Q: What does ML-r2SCAN give for the (20-1) surface of Ta6Ru5Rh (C2/m)?
A: The work function Φ is 4.3 eV.

Task: estimate the ML-HSE06 result for orthorhombic AuCuZrS3 (Cmcm).
Answer: electronic dielectric constant 10

Q: What does ML-r2SCAN give for tetragonal Y5NiAu4 (I-4m2)?
A: The modulus of rigidity is 29 GPa.

Task: estimate the ML-r2SCAN+D3 result for a-Si3Sb20Te17Se60 (at.%) (remark: a learned potential made the glass).
Answer: ΔE_form -0.1 eV per atom